AuPd5Ti6 (Cmmm) by ML-DFT-r2SCAN => plasma energy ħω_p 4.6 eV